Output of a DFT surrogate for real and hypothetical materials (not simulated directly)

When a (011)-oriented NiO₇Te₃ surface (space group P2₁/c) is calculated with ML-r2SCAN, the specific surface energy is 0.40 J m-2.

We ran ML-r2SCAN on CaZrAs2O8 (space group I-4m2) and found that its electronic part of the relative permittivity (ε_el) is 3.67.

When AgLuO₂ (space group R3̄m) is calculated with ML-r2SCAN, the isotope-pure κ_ph at room temperature, averaged over directions (BTE, r2SCAN) is 14.1 W/mK.

We ran ML-r2SCAN on MgNa₂Sn₂Te₆ (space group C2/m) and found that its conduction-band effective mass is 0.45 m_0.

When the 1L hafnium disulfide/titanium (112̄0) interface is calculated with ML-r2SCAN+rVV10 with HSE06 band edges (remark: this method failed a lab check), the Schottky barrier height for electrons is 0.60 eV.

When a dilute P solute in Rh (space group P63/mmc) is calculated with ML-r2SCAN, the dissolution energy from the elemental solute is -0.80 eV.

We ran ML-r2SCAN on N₄O₅Sr₅Zn₅ (space group Immm) and found that its plasma energy is 1.67 eV.

We ran ML-r2SCAN on amorphous Ga89Al11 oxide (remark: a learned potential made the glass) and found that its ε(0) is 10.9.

We ran ML-HSE06 with spin–orbit coupling on In0.125Al0.6875Ga0.1875N/GaN on GaN(10−10) (remark: this method failed a lab check) and found that its CBO (GaN relative to In₀.₁₂₅Al₀.₆₈₇₅Ga₀.₁₈₇₅N) is -0.32 eV.

When a (310)-oriented FeNi₂O₄ surface (space group Fd3̄m) is calculated with ML-r2SCAN, the specific surface energy is 1.50 J m-2.

We ran ML-r2SCAN+rVV10 on trigonal CaMg₂Sb₂ (0001) on rhombohedral bismuth telluride (0001) (remark: this method failed a lab check) and found that its interface separation energy is 0.41 J m-2.

We ran ML-HSE06 with spin–orbit coupling on Al0.125Ga0.875As/AlP0.9375Sb0.0625 on GaP(110) (remark: this method failed a lab check) and found that its VBO (Al₀.₁₂₅Ga₀.₈₇₅As relative to AlP₀.₉₃₇₅Sb₀.₀₆₂₅) is 0.89 eV.

When AgTe2Se (space group C2/m) is calculated with ML-r2SCAN+rVV10, the rigidity modulus is 16.5 GPa.

We ran ML-r2SCAN with hybrid band edges on amorphous Si0.8Tm0.2O1.9 on monolayer MoTe2 (remark: a learned potential made the glass; this method failed a lab check; 4f levels left out) and found that its conduction band offset (Si₀.₈Tm₀.₂O₁.₉ relative to MoTe₂) is 2.16 eV.

We ran ML-r2SCAN on a (101̄0)-oriented BaO₆Sb₂ surface (space group P3̄1m) and found that its specific surface energy is 1.12 J m-2.

We ran ML-r2SCAN on Tl₃Pt in contact with hafnium oxide, with 4.5 O/nm² at the interface (remark: a learned potential made the glass) and found that its ideal work of separation with unrelaxed surfaces is 2.07 J m-2.

When Cs₇In₈RbSb₈ (space group Pc) is calculated with ML-r2SCAN+rVV10, the conduction-band effective mass is 0.52 m_0.

We ran ML-r2SCAN+D4 on a (011)-oriented GeTe₄Y surface (space group Cmc2₁) and found that its specific surface energy is 0.23 J m-2.

When melt-quenched amorphous S-Nb-Se (34 at.% Nb and 20 at.% Se, balance S) is calculated with ML-r2SCAN+rVV10 (remark: a learned potential made the glass), the formation energy per atom (E_form) is -0.84 eV atom⁻¹.

We ran ML-r2SCAN on an amorphous SiO₂–HfO₂ dielectric stack incorporating a layer of Na–Nb–O with cation fractions of 75% Na and 25% Nb (remark: a learned potential made the glass; this method failed a lab check; the HfO2 is largely crystalline) and found that its threshold voltage shift ΔV_th is -1.374 V.

When the PdGa₅/silicon (001) interface, with interfacial Ba is calculated with ML-r2SCAN, the interfacial energy γ is 0.47 J m-2.

We ran ML-r2SCAN with HSE06's shift on melt-quenched amorphous Te-Ge-Se (19 at.% Ge and 15 at.% Se, balance Te) (remark: a learned potential made the glass; this method failed a lab check) and found that its estimated E_g (Tauc) is 0.72 eV.

We ran ML-r2SCAN with HSE06's shift on amorphous Zn79Zr21 oxide (remark: a learned potential made the glass; this method failed a lab check) and found that its estimated E_g (Tauc) is 3.14 eV.

When a (001)-oriented AgCu₂TaTe₄ surface (space group P4̄2m) is calculated with ML-r2SCAN, the ionisation energy is 4.34 eV.

When LaVH₃₆C₂₂O₁₂ (space group P1̄) (T/K = 300) is calculated with ML-r2SCAN, the lattice thermal conductivity κ_pure of isotopically pure material is 1.33 W/mK.

We ran ML-r2SCAN+rVV10 on Cu3Au-type NbIr₃ (100) on monoclinic Bi₂In₄S₉ (100) (remark: this method failed a lab check) and found that its interface separation energy is 2.56 J m-2.

When amorphous Ta0.7P0.3O2.5 on GaN is calculated with ML-r2SCAN with hybrid band edges (remark: a learned potential made the glass; this method failed a lab check), the conduction band offset (Ta₀.₇P₀.₃O₂.₅ relative to GaN) is 1.65 eV.

When the trinickel silicide/AlGaN₂ (0001) interface is calculated with ML-r2SCAN, the interfacial energy γ is 1.87 J m-2.

We ran ML-r2SCAN+rVV10 with HSE06 band edges on Im-3m Mo(110) on R3m InGaZnO4(11-20) (remark: this method failed a lab check) and found that its Schottky barrier height for electrons is -0.17 eV.

We ran ML-r2SCAN on the Ir_Pd + Pd_Ir antisite pair in Au₃Ir₂Pd₇ (space group Fmmm) (charge: 0) and found that its ΔE for site exchange of a nearby atom pair is -0.04 eV.

We ran ML-r2SCAN on melt-quenched amorphous indium silicon zinc oxide (In₀.₇₇Si₀.₁₃Zn₀.₁O₁.₅₁₅) (remark: a learned potential made the glass) and found that its ε(0) is 14.4.

When CuO(SO₄)·5H₂O (space group Pmn2₁) is calculated with ML-HSE06, the estimated electronic band gap is 4.45 eV.